Q: What does ML-HSE06+SOC give for the In₀.₁₂₅Ga₀.₈₇₅N–Al₀.₆₂₅Ga₀.₃₇₅N heterointerface on a (0001) AlN substrate (remark: this method failed a lab check)?
A: The valence band offset E_v(In₀.₁₂₅Ga₀.₈₇₅N) − E_v(Al₀.₆₂₅Ga₀.₃₇₅N) is 0.79 eV.

Q: What does ML-HSE06+SOC give for the Si₀.₀₃₁₂₅Ge₀.₉₆₈₇₅–Si₀.₅Ge₀.₅ heterointerface on a (001) Ge substrate (remark: this method failed a lab check)?
A: The valence band offset E_v(Si₀.₀₃₁₂₅Ge₀.₉₆₈₇₅) − E_v(Si₀.₅Ge₀.₅) is 0.27 eV.

Q: What does ML-r2SCAN+rVV10 with HSE06 band edges give for ML GaSe supported on Ni(111) (remark: this method failed a lab check)?
A: The Schottky barrier height for electrons is 0.86 eV.

Task: estimate the ML-r2SCAN result for AgHTi in P4/nmm.
Answer: shear modulus μ 41.6 GPa

Task: estimate the ML-r2SCAN+rVV10 result for a SrSe(100) [Fm3̄m]/InGaP₂(001) [P4̄m2] [zincblende (100)] junction (remark: this method failed a lab check).
Answer: work of separation W_sep 0.73 J m⁻²

Q: What does ML-r2SCAN+rVV10 give for a PuSe₂Tl(101̄4) slab in R3̄m (from the bulk band edges)?
A: The ionisation energy is 4.16 eV.

Task: estimate the ML-r2SCANh result for AlGa₂P₃ in I4̄m2 (remark: without LO-TO splitting).
Answer: highest-frequency Γ mode without LO–TO splitting 451 1/cm

Task: estimate the ML-r2SCAN+rVV10 with HSE06 band edges result for the Pt(001)–fluorite-structured CeO₂(110) interface.
Answer: Schottky barrier height for electrons 1.08 eV

Task: estimate the ML-r2SCAN+rVV10 with HSE06 band edges result for Cl on S's site in RaCu2S2 in I4/mmm (in the growth that favours it most) (remark: further charges may be stable).
Answer: defect formation enthalpy with the Fermi energy at midgap 1.60 eV

Q: What does ML-r2SCAN give for Ba11Gd24MgO48 in Imm2?
A: The E_form is -3.45 eV/atom.

Task: estimate the ML-HSE06+SOC result for Cd0.75Mg0.25S0.6875Te0.3125/GaAs0.5Sb0.5 on GaSb(001) (remark: this method failed a lab check).
Answer: conduction band offset E_c(GaAs₀.₅Sb₀.₅) − E_c(Cd₀.₇₅Mg₀.₂₅S₀.₆₈₇₅Te₀.₃₁₂₅) -0.13 eV

Task: estimate the ML-r2SCAN result for Ca2RhPt6C in C2/m.
Answer: Drude plasma frequency 3.42 eV